We used a machine-learned model to estimate what the named method would give for every value below; these are not calculations or measurements. Some random noise has been added.

Applied to SiC (F-43m) with a vacancy left by a missing Si atom sitting right next to Mn occupying one Si site, surrogate HSE06 gives the binding energy (separated minus paired, all defects neutral) as 1.3 eV.
The surrogate HSE06 data give the defect-defect binding energy for the N monovacancy and a single Fe atom replacing B side by side in BN (F-43m) (remark: all defects neutral) as 2.9 eV.
For a system consisting of Ru at an interstitial site paired with the La_Si substitutional defect at nearest-neighbour distance in 3C-SiC, the surrogate HSE06 pair dissociation energy (energy needed to split the neutral pair into isolated neutral defects) is 2.22 eV.
The neutral-pair binding energy obtained with surrogate HSE06 for a complex of a vacancy left by a missing Ti atom and vanadium at a site normally held by Ti at nearest-neighbour separation in anatase TiO2 is 3.15 eV.
Note that the surrogate HSE06 defect-defect binding energy for a complex of Re substituting for Al and Sb occupying one O site at nearest-neighbour separation in LaAlO3 (remark: all defects neutral) is 1.0 eV.
Turning to the Cl_O substitutional defect in the first coordination shell of an extra O atom between lattice sites in ZrSiO4 (I41/amd), the surrogate HSE06 pair binding energy (energy of the isolated neutral defects minus that of the neutral pair) amounts to 2.51 eV.
Question: For Li occupying one Zn site and interstitial Ti on neighbouring sites in ZnS (F-43m), what is the pair stabilization energy (energy saved by combining two neutral defects into a neutral complex) in surrogate HSE06? Answer: 4.0 eV.
Checked the surrogate HSE06 pair binding strength (energy by which the neutral pair lies below its separate neutral constituents) for the first-neighbour pair formed by Se on the O sublattice and a single Br atom replacing O in hafnon, HfSiO4 and got about 0.0 eV.
Note on Ru at a site normally held by N and the V_N defect on neighbouring sites in Si2N2O (Cmc21): pair dissociation energy (energy needed to split the neutral pair into isolated neutral defects) with surrogate HSE06 is 2.6 eV.
Entry for a defect pair in GaN (P63mc) with substitutional Bi on the N site next to the Pt-on-Ga substitution (remark: all defects neutral): surrogate HSE06 binding energy = 3.02 eV.
In the case of O occupying one S site next to the Nb interstitial in bulk 2H-MoS2, the complex binding energy (sum of the two neutral formation energies minus that of the neutral pair) from surrogate HSE06 is about 1.4 eV.
